Within ML-r2SCAN+rVV10, F-43m CdS(110) on Fd-3m PrMg2(111) (remark: this method failed a lab check) is found to have a work of separation of 2.08 J/m². InGaZnO₄(112̄0) [R3m] grown on Ga₂Se₃(010) [Cc] was studied in ML-r2SCAN+rVV10 (remark: this method failed a lab check), where its work of separation equals 0.95 J/m². Within ML-r2SCAN+rVV10, TaB₂(0001) [P6/mmm] grown on LaMg₃(111) [Fm3̄m] (remark: this method failed a lab check) is found to have a work of separation of 3.56 J/m². Within ML-r2SCAN+rVV10, ScAlN₂(010) [Pmc2₁] [wurtzite (10-10)] grown on SnSb₂Te₄(0001) [R3̄m] (remark: this method failed a lab check) is found to have a work of separation of 0.67 J/m². Within ML-r2SCAN+rVV10, PdCoO₂(011̄5) [R3̄m] grown on PbSe(100) [Fm3̄m] (remark: this method failed a lab check) is found to have a work of separation of 1.50 J/m². Within ML-r2SCAN+rVV10, Dy₂O₂Te(103) [I4/mmm] grown on Ge(110) [Fd3̄m] (remark: this method failed a lab check) is found to have a work of separation of 0.97 J/m². CuBSe₂(101) [I4̄2d] grown on Mg₂Si(110) [Fm3̄m] was studied in ML-r2SCAN+rVV10 (remark: this method failed a lab check), where its work of separation equals 1.17 J/m². Within ML-r2SCAN+rVV10, Fm-3m GeTe(100) on P63/m Si3N4(10-10) (remark: this method failed a lab check) is found to have a work of separation of 1.57 J/m². TaIr₃(100) [Pm3̄m] grown on GaP(110) [F4̄3m] was studied in ML-r2SCAN+rVV10 (remark: this method failed a lab check), where its work of separation equals 3.71 J/m². Within ML-r2SCAN+rVV10, R-3m TlErS2(0001) on F-43m InAs(110), fit 2 (remark: this method failed a lab check) is found to have a work of separation of 0.23 J/m². Within ML-r2SCAN+rVV10, HoTl(111) [Pm3̄m] grown on ScAlO₃(110) [Pnma], coincidence cell 3 (remark: this method failed a lab check) is found to have a work of separation of 2.04 J/m². Within ML-r2SCAN+rVV10, La₂Hf₂O₇(110) [Fd3̄m] grown on KNbO₃(010) [Amm2] (remark: this method failed a lab check) is found to have a work of separation of 0.92 J/m². Within ML-r2SCAN+rVV10, I-42d SiO2(110) on P4/nmm BaHI(001) (remark: this method failed a lab check) is found to have a work of separation of 0.82 J/m². Within ML-r2SCAN+rVV10, TiO₂(101) [P4₂/mnm] grown on SrSiO₃(111̄) [C2/c] (remark: this method failed a lab check) is found to have a work of separation of 1.05 J/m². Within ML-r2SCAN+rVV10, Fm-3m Xe(110) on Cmc21 Sr2Nb2O7(010), fit 2 (remark: this method failed a lab check) is found to have a work of separation of 0.22 J/m². C2/c GdNbO4(010) on F-43m BP(110) was studied in ML-r2SCAN+rVV10 (remark: this method failed a lab check), where its work of separation equals 0.83 J/m².